Approximate values: calculated results with some random noise added.

Within approximate r²SCAN+rVV10 with HSE06 band edges, the CBO (ZnAs − Cu<sub>2</sub>GeSe<sub>3</sub>) for Pbca ZnAs(010) on Cc Cu2GeSe3(010) comes to 0.45 eV.
The approximate r2SCAN meta-GGA energy at the Ge site in the sixth atomic layer of Si<sub>0.25</sub>Ge<sub>0.75</sub> relative to the main interface site for Ge on (001)-oriented Si<sub>0.25</sub>Ge<sub>0.75</sub> with P occupying Ge or Si lattice sites at the interface (1.59×10¹⁴ cm⁻²) (remark: the alloy is an ordered stand-in) is 0.01 eV.
For vacancy-assisted diffusion of substitutional N on Ge sites in diamond-cubic Ge (-2 charge state, unpaired electrons: 1) (remark: The search reached its limit of time before it had tried every likely hop, so a lower path is likelier than usual; r2SCAN's barrier changed by +0.30 eV from the smaller supercell to the larger, so it may not be converged in the cell's size; At the lowest form or the saddle a carrier is only weakly bound, and spreads over much of the supercell), the approximate HSE06 hybrid DFT energy of the highest saddle point for an impurity jump is 2.71 eV.
Next is P-3m1 Co2AlSi2(11-20) on I4/mcm RbN3(001) (remark: this method failed a lab check: a barrier's change between two metals on one substrate), where approximate r²SCAN+rVV10 with HSE06 band edges puts the n-type Schottky barrier height at about 2.79 eV.
The diffusional activation energy for vacancy-assisted diffusion of substitutional Cu on Rh sites in fcc Rh, according to approximate r2SCAN meta-GGA, is 3.46 eV.
Approximate HSE06 hybrid DFT | Sb incorporated on Ge or Si sites at the boundary between the Ge layer and the underlying Si(111) (1.95×10¹⁴ cm⁻²) | E(impurity at interface) − E(impurity in bulk Si) | about 0.07 eV
Approximate r²SCAN with HSE06 band edges puts the p-type Schottky barrier height for a ScGa<sub>2</sub>/AlGaSb<sub>2</sub>(110) Schottky junction (remark: this method failed its lab check) at about 1.0 eV.
We consider a Zr substitutional on Sc in bixbyite Sc<sub>2</sub>O<sub>3</sub>, for which the approximate r2SCAN meta-GGA metastable transition level ε(0/1-) measured from the VBM is 4.14 eV.
Within the approximate HSE06 + spin-orbit coupling approximation, the CBO (Zn<sub>0.1875</sub>Mg<sub>0.8125</sub>S − Ge) for a Ge/Zn<sub>x</sub>Mg<sub>1−x</sub>S (x = 0.1875) heterostructure, pseudomorphic on Ge(110) (remark: this method failed a lab check: barrier for electrons) takes the value 0.41 eV.
Here the E<sub>mig</sub> for 3D diffusion for Pd hopping between interstitial positions in bixbyite Sc<sub>2</sub>O<sub>3</sub> (neutral) is given by approximate HSE06 hybrid DFT as 0.79 eV.
